Properties predicted by machine learning for known or invented materials (not calculations)

Mn2TiGe (space group No. 225) by ML-r²SCAN => shear modulus G 53 GPa